The point defect N_i in N4 Si3 (#176) was studied in ML-hybrid DFT (HSE06) (remark: further charges may be stable), where its transition level above valence band (+1/0) equals 1.05 eV.